Q: What does ML-r²SCAN give for PtPb4 on AlN(10-10)?
A: The interface energy is 2.13 J/m².

Q: What does ML-r²SCAN give for a ZrPd₃/AlN(0001̄) stack?
A: The interface energy is 2.03 J/m².

Q: What does ML-r²SCAN give for a TiRh₃/BP(001) stack?
A: The interface energy is 0.93 J/m².

Q: What does ML-r²SCAN give for a ZrGa/4H-SiC(0001) stack?
A: The interface energy is 1.84 J/m².

Q: What does ML-r²SCAN give for Hf3Ge2 on ZnS(110)?
A: The interface energy is 0.27 J/m².

Task: estimate the ML-r²SCAN result for a ZrGe₂/BeTe(110) stack.
Answer: interface energy 0.51 J/m²

Task: estimate the ML-r²SCAN result for a PdSb₂/α-Ga₂O₃(0001) stack.
Answer: interface energy 1.48 J/m²

Task: estimate the ML-r²SCAN result for a Ni₂P/β-Ga₂O₃(010) stack.
Answer: interface energy 1.49 J/m²

Task: estimate the ML-r²SCAN result for TiCu2Al on AlP(110).
Answer: interface energy 1.10 J/m²

Task: estimate the ML-r²SCAN result for a Pd₃Pb/AlN(0001) stack.
Answer: interface energy 2.00 J/m²

Task: estimate the ML-r²SCAN result for a MoPt₂Si₃/Ga₂AsSb(001) stack.
Answer: interface energy 0.65 J/m²

Task: estimate the ML-r²SCAN result for a HfCo/GaAs(110) stack.
Answer: interface energy 0.66 J/m²

Q: What does ML-r²SCAN give for a Ti₃Pt₅/InAlAs₂(110) stack?
A: The interface energy is 0.82 J/m².

Q: What does ML-r²SCAN give for an OsB₂/Ge(110) stack?
A: The interface energy is 1.43 J/m².

Task: estimate the ML-r²SCAN result for an YPd₃/Ga₂AsP(001) stack.
Answer: interface energy 0.26 J/m²

Task: estimate the ML-r²SCAN result for a Pb/In₂AsP(001) stack.
Answer: interface energy 0.51 J/m²

Q: What does ML-r²SCAN give for a RhSn₂/SiGe(110) stack?
A: The interface energy is 0.71 J/m².

Task: estimate the ML-r²SCAN result for a HfSi₂/H-terminated diamond(100) stack.
Answer: interface energy 1.74 J/m²

Q: What does ML-r²SCAN give for a TiNi/Si(110) stack?
A: The interface energy is -0.19 J/m².

Q: What does ML-r²SCAN give for a NiSb₂/InAlP₂(110) stack?
A: The interface energy is 0.82 J/m².

Q: What does ML-r²SCAN give for a Hf₃Si₂/Ge(110) stack?
A: The interface energy is 0.82 J/m².

Q: What does ML-r²SCAN give for VH2 on InP(110)?
A: The interface energy is 1.10 J/m².

Q: What does ML-r²SCAN give for Au on AlAs(001)?
A: The interface energy is 0.37 J/m².

Q: What does ML-r²SCAN give for a TiSb₂/InGaP₂(001) stack?
A: The interface energy is 0.70 J/m².

Task: estimate the ML-r²SCAN result for Rh2Sb on c-BN(110).
Answer: interface energy 3.66 J/m²

Task: estimate the ML-r²SCAN result for a Pd₅In₃/CdTe(110) stack.
Answer: interface energy 0.72 J/m²

Task: estimate the ML-r²SCAN result for a ZrSi/α-Ga₂O₃(112̄0) stack.
Answer: interface energy -3.03 J/m²

Q: What does ML-r²SCAN give for a CrP₂/ZnO(0001) stack?
A: The interface energy is 1.13 J/m².

Task: estimate the ML-r²SCAN result for a ZrCr₂/InP(110) stack.
Answer: interface energy -0.45 J/m²

Q: What does ML-r²SCAN give for Zr2Ga on N-terminated diamond(110)?
A: The interface energy is 4.17 J/m².

Q: What does ML-r²SCAN give for a Nb₃Pt/4H-SiC(0001̄) stack?
A: The interface energy is 1.60 J/m².

Task: estimate the ML-r²SCAN result for a Pb/CdZnTe₂(110) stack.
Answer: interface energy 0.29 J/m²